Estimates, from a fitted model

Typical ML-estimated direct energy gap of Au₄Mg₂P₅: 1.37 electron-volts

Typical ML-estimated formation enthalpy per atom of ZnGa4NiS8: -0.72 eV/atom

Typical ML-estimated volume per atom of HfH4C4O10: 12.8 Å³

Typical ML-estimated band-gap energy of CaF₄: 2.72 electronvolts

Typical ML-estimated Debye characteristic temperature of PrMn₀.₁Fe₀.₉PO₀.₈₅: 337 kelvins

Typical ML-estimated lattice thermal conductivity of Ge₂O₅Ru₂: 14.6 W/(m K)

Typical ML-estimated formation enthalpy per atom of Ce₂Ge₃Mn: -0.71 eV/atom

Typical ML-estimated highest optical phonon frequency of Cs₂KMnN₆Zr₆: 663 cm⁻¹